Rough figures, taken from calculations and perturbed at random

We ran approximate DFT-HSE06 on a missing cadmium atom in sphalerite-type cadmium telluride and found that its transition level above valence band (0/-2) is 0.45 eV. When a phosphorus-vacancy complex in germanium-I is calculated with approximate DFT-HSE06, the transition level above valence band (0/-1) is 0.09 eV. We ran approximate DFT-HSE06 on the complex formed by silicon-site gallium and silicon-site vanadium in 4H-silicon carbide and found that its transition level above valence band (0/-1) is 1.82 eV. When a zinc divacancy in zinc-blende ZnTe is calculated with approximate DFT-HSE06 (remark: the host may rearrange around v_Zn–v_Zn(0); v_Zn–v_Zn can rearrange into a lower defect), the transition level above valence band (0/-2) is 0.45 eV. We ran approximate DFT-HSE06 on the complex formed by hafnium-site lanthanum and the hydrogen interstitial in orthorhombic hafnium oxide (Pca2$_{1}$, orthorhombic) and found that its transition level above valence band (0/-2) is 3.94 eV. We ran approximate DFT-HSE06 on Sr on La's site in rhombohedral LaAlO3 (R-3c) and found that its transition level above valence band (+1/0) is -0.01 eV. We ran approximate DFT-HSE06 on the complex formed by aluminum-site gallium and aluminum-site zinc in wurtzite aluminum nitride and found that its transition level above valence band (+1/0) is 0.5 eV. We ran approximate DFT-HSE06 on oxygen-site sulfur in bixbyite indium oxide (remark: the host may rearrange around S_O(+6); S_O(+6) may not be converged; the host may rearrange around S_O(+4); S_O(+4) may not be converged) and found that its transition level above valence band (+6/+4) is 0.86 eV. We ran approximate DFT-HSE06 on Hf on Al's site next to a vacancy of O in α-Al2O3 (R-3c) and found that its transition level above valence band (0/-1) is 6.22 eV. We ran approximate DFT-HSE06 on Sb on Si's site next to interstitial F in diamond cubic Si (Fd-3m) and found that its transition level above valence band (+2/0) is 0 eV. We ran approximate DFT-HSE06 on C on Si's site next to Ti on Si's site in β-Si3N4 (P63/m) (remark: some electrons of C_Si–Ti_Si(-4) may be the host's own; C_Si–Ti_Si(-4) may not be converged) and found that its transition level above valence band (-3/-4) is 5.48 eV. When Ge on Zr's site in monoclinic ZrO2 (P21/c) is calculated with approximate DFT-HSE06, the transition level above valence band (0/-2) is 3.84 eV.